Sr₂YAl₃SbRh (I4mm) by ML-DFT (r2SCAN) → shear modulus μ 32.2 GPa
Cs2Rb2TiRuCl12 (P1) by ML-hybrid DFT (HSE06) → estimated band gap 1.84 eV
crystalline zirconium carbide gate electrode on a-ZrO₂ by ML-DFT (r2SCAN) (remark: a learned potential made the glass; this method failed a lab check) → effective gate work function φ_m,eff 4.39 eV
glassy Ge₂₇S₁₂Se₆₁ by ML-hybrid DFT (HSE06) (remark: a learned potential made the glass) → estimated gap without tail states 2.46 eV